Surrogate-model predictions.

| compound | space group | theory | solar absorptance of an opaque sample [%] |
|---|---|---|---|
| O2IrAlSi | C2/m | ML-r²SCAN | 58 |